Surrogate-model predictions

A zirconium-on-aluminum substitution complexed with a silver-on-aluminum substitution in aluminum nitride was studied in estimated HSE06, where its binding energy (Ag_Al^0 + Zr_Al^+ -> (Ag_Al-Zr_Al)^+, isolated defects minus complex) equals 0.3 eV.

Sc on Al's site next to Ti on Al's site in α-Al2O3 [R-3c] was studied in ML-predicted HSE06 (remark: shallow levels aren't counted), where its (-/2-) thermodynamic transition level below the conduction band edge equals 0.14 eV.

Within ML-predicted HSE06, Vac_C-mediated Al_C diffusion in carbon [No. 227] (diamond-cubic, neutral charge state) is found to have a migration barrier of 7.53 eV.

Ca on Sc's site next to Fe on Sc's site in cubic Sc2O3 [Ia-3] was studied in estimated HSE06, where its binding energy (Ca_Sc^- + Fe_Sc^- -> (Ca_Sc-Fe_Sc)^2-, isolated defects minus complex) equals -0.13 eV.

Within estimated HSE06, interstitial hydrogen complexed with interstitial copper in fluorite cerium dioxide (remark: shallow levels aren't counted) is found to have a (2+/0) thermodynamic transition level below the conduction band edge of 0.41 eV.

Interstitial fluorine diffusion in gallium phosphide (1+ charge state) was studied in ML-r²SCAN, where its migration barrier equals 1.52 eV.

Interstitial carbon complexed with a zirconium-on-germanium substitution in zinc-blende Si0.5Ge0.5 (an ordered alloy) was studied in ML-estimated HSE06, where its binding energy (Zr_Ge^0 + C_i^0 -> (Zr_Ge-C_i)^0, isolated defects minus complex) equals 0.68 eV.

Interstitial iron diffusion in ordered Hf0.5Zr0.5O2 [No. 7] (ordered ferroelectric, 2+ charge state) was studied in ML-predicted r²SCAN, where its migration barrier equals 2.27 eV.